Machine-learning estimates, not calculations

With estimated r2SCAN+rVV10, we obtain for Sr(001) on ZnGa2O4(001) (spinel type) (remark: this method failed a lab check: a work of adhesion's change between two substrates) an interface separation energy of 1.69 J m⁻². With estimated r2SCAN+rVV10, we obtain for tetragonal NbTe4(100)/hexagonal NbSi2(10-10) a work of separation per unit area of 1.55 J m⁻². Calculations on Cmcm NaAlF4(010) on I-42d SiO2(110) with estimated r2SCAN+rVV10 yield a work of separation per unit area of 0.89 J m⁻². With estimated r2SCAN+rVV10, we obtain for cubic YNi2(111)/tetragonal AlInAs2(001) [zincblende (100)] (remark: this method failed a lab check: work of separation) a work of separation per unit area of 3.01 J m⁻². With estimated r2SCAN+rVV10, we obtain for cubic Fe(110)/orthorhombic Ag3Sn(001) a work of separation per unit area of 2.67 J m⁻². Calculations on tetragonal CoPt(101)/cubic Au(111) with estimated r2SCAN+rVV10 yield a work of separation per unit area of 2.71 J m⁻². With estimated r2SCAN+rVV10, we obtain for Fm-3m Ag(100) on P63/mmc La(0001) a work of separation per unit area of 2.08 J m⁻². Calculations on cubic PdAs2(110)/tetragonal BaNb4O6(001) with estimated r2SCAN+rVV10 yield a work of separation per unit area of 0.89 J m⁻². With estimated r2SCAN+rVV10, we obtain for cubic VRh3(100)/monoclinic Ni3Sn4(001) a work of separation per unit area of 3.77 J m⁻². With estimated r2SCAN+rVV10, we obtain for rhombohedral HgIn(01-12)/tetragonal Pt2Si(100) a work of separation per unit area of 1.98 J m⁻². With estimated r2SCAN+rVV10, we obtain for monoclinic Ni3Sn4(001)/tetragonal TeO2(100) (remark: this method failed a lab check: work of separation) a work of separation per unit area of 0.59 J m⁻². Calculations on monoclinic LiTa3O8(110)/tetragonal InGaAs2(100) [zincblende (110)] with estimated r2SCAN+rVV10 yield a work of separation per unit area of 0.42 J m⁻². With estimated r2SCAN+rVV10, we obtain for cubic BeSe(110)/tetragonal PtS(101) a work of separation per unit area of 0.44 J m⁻². With estimated r2SCAN+rVV10, we obtain for orthorhombic TiB(210)/orthorhombic WTe2(001) a work of separation per unit area of 1.06 J m⁻². With estimated r2SCAN+rVV10, we obtain for hexagonal Cd(10-11)/hexagonal Mg(10-10) a work of separation per unit area of 1.35 J m⁻². With estimated r2SCAN+rVV10, we obtain for trigonal SrZn2As2(0001)/tetragonal HfO2(100) a work of separation per unit area of 1.22 J m⁻². Calculations on rhombohedral TeO3(01-12)/orthorhombic BiGaO3(100) with estimated r2SCAN+rVV10 yield a work of separation per unit area of 2.33 J m⁻². Calculations on cubic HoTl(100)/cubic Mg2Si(110) with estimated r2SCAN+rVV10 (remark: this method failed a lab check: work of separation) yield a work of separation per unit area of 1.91 J m⁻². Calculations on P42/mnm MoO2(001) on P63/mmc Os(0001) with estimated r2SCAN+rVV10 yield a work of separation per unit area of 2.26 J m⁻². Calculations on Cd(0001) on Si3N4(10−10) (β-silicon nitride structure) with estimated r2SCAN+rVV10 (remark: this method failed its lab check) yield an interface separation energy of 0.77 J m⁻². Calculations on cubic Ta3Al2C(110)/orthorhombic NiB(110) with estimated r2SCAN+rVV10 yield a work of separation per unit area of 4.69 J m⁻². With estimated r2SCAN+rVV10, we obtain for P213 CoSi(100) on Im-3 IrAs3(100) (remark: this method failed a lab check: work of separation) a work of separation per unit area of 1.94 J m⁻². Calculations on hexagonal Ti(0001)/rhombohedral Ba2PCl(0001) with estimated r2SCAN+rVV10 (remark: this method failed a lab check: work of separation) yield a work of separation per unit area of 1.07 J m⁻². With estimated r2SCAN+rVV10, we obtain for Im-3m W(110) on Pnma LaAsTe(100) (remark: this method failed a lab check: work of separation) a work of separation per unit area of 2.09 J m⁻². Calculations on P21/c MoO2(10-1) on P-3m1 PtSe2(0001) with estimated r2SCAN+rVV10 yield a work of separation per unit area of 0.27 J m⁻². With estimated r2SCAN+rVV10, we obtain for P4/mmm BaNb4O6(001) on Cmcm InBr(010) (remark: this method failed a lab check: work of separation) a work of separation per unit area of 0.62 J m⁻². Calculations on Fm-3m TbTe(100) on Fm-3m Co2MnSn(100) with estimated r2SCAN+rVV10 yield a work of separation per unit area of 2.58 J m⁻². Calculations on monoclinic MoO2(100)/cubic Cu(110) with estimated r2SCAN+rVV10 yield a work of separation per unit area of 1.56 J m⁻². With estimated r2SCAN+rVV10, we obtain for Be(0001) on CoSi(110) (FeSi type) (remark: this method has passed no lab check, and failed one on pairs that react) an interface separation energy of 2.52 J m⁻². With estimated r2SCAN+rVV10, we obtain for R-3m PtCoO2(0001) on Fm-3m GeTe(111) (remark: this method failed a lab check: work of separation) a work of separation per unit area of 3.53 J m⁻². Calculations on rhombohedral Bi(0001)/cubic ZrRh3(100) with estimated r2SCAN+rVV10 yield a work of separation per unit area of 2.41 J m⁻². With estimated r2SCAN+rVV10, we obtain for Ni(111) on Ta2C(0001) (anti-CdI2 type) (remark: this method has passed no lab check, and failed one on pairs that react) an interface separation energy of 5.62 J m⁻².